Neural-network predictions for known or invented materials (not calculations)

Crystal & Symmetry & Functional & Unscreened Drude ħω_p [eV] \\
\hline
YAuAl$_{3}$ & I4mm & ML-r²SCAN & 4.24 \\
YZr3Ru4 & R-3m & ML-r²SCAN & 4.98 \\
Sr4InSn3 & Pmm2 & ML-r²SCAN & 2.10 \\
YTa$_{2}$Fe$_{2}$ & I4/mmm & ML-r²SCAN & 3.51 \\